Machine-learning estimates, not calculations

{"compound": "tetragonal SnO₂ (100)/marcasite-type OsSb₂ (110) interface", "method": "ML-r2SCAN+rVV10", "work of separation W_sep [J m-2]": 0.63}
{"compound": "cubic LuRh₂ (100)/orthorhombic Y₃TaO₇ (010) interface", "method": "ML-r2SCAN+rVV10", "remark": "this method failed a lab check: work of separation", "work of separation W_sep [J m-2]": 2.37}
{"compound": "orthorhombic Ti₉Se₂ (100)/rhombohedral RbNdO₂ (101̄4) interface", "method": "ML-r2SCAN+rVV10", "remark": "this method failed a lab check: work of separation", "work of separation W_sep [J m-2]": 1.43}
{"compound": "orthorhombic perovskite SrNbO₃ (101)/cubic NaBr (100) interface", "method": "ML-r2SCAN+rVV10", "remark": "this method failed a lab check: work of separation", "work of separation W_sep [J m-2]": 1.01}
{"compound": "hexagonal Ta₅N₆ (0001)/yellow TlI (010) interface", "method": "ML-r2SCAN+rVV10", "remark": "this method failed a lab check: work of separation", "work of separation W_sep [J m-2]": 1.33}
{"compound": "tetragonal CoGa₃ (001)/cubic MgSe₂ (110) interface", "method": "ML-r2SCAN+rVV10", "remark": "this method failed a lab check: work of separation", "work of separation W_sep [J m-2]": 1.79}
{"compound": "tetragonal TiAl (101)/L12-ordered CuAu₃ (110) interface", "method": "ML-r2SCAN+rVV10", "work of separation W_sep [J m-2]": 3.24}
{"compound": "orthorhombic TiSi (210)/rhombohedral PdCoO₂ (011̄5) interface", "method": "ML-r2SCAN+rVV10", "work of separation W_sep [J m-2]": 3.16}